1. YLa2Si2 in I4/mmm, (101) facet: ML-r²SCAN work function φ 2.64 eV
2. Pnma CaTiO3(001) on Fd-3m C(110), fit 2: ML-r2SCAN+rVV10 with HSE06 band edges ΔE_v (film relative to the substrate) -2.10 eV